Estimated by a model fitted to DFT

Formula  Case  Functional  Complex binding energy (Y_{Hf}⁻¹ + Crᵢ⁺⁴ -> (Y_{Hf}–Crᵢ)⁺³, positive means attraction) [eV]
monoclinic hafnium dioxide  Y–Cr defect pair (Y_{Hf}–Crᵢ)  ML-estimated HSE06 hybrid DFT  1.18